Estimates, from a fitted model

# ML-estimated modulus of rigidity [GPa]; ML-estimated Debye characteristic temperature [K]
Al(RuB)₂ = 130 573
K₅Ge₃ = 8 190
CoCuB2Au5 = 38 195
NaYSi = 33 369
Fe₄MnAsB₂ = 90 495
CeMo₂ = 33 214
LiCdPSe4 (space group I-4) = 14 201
C₂V₃ (space group Pnma) = 170 761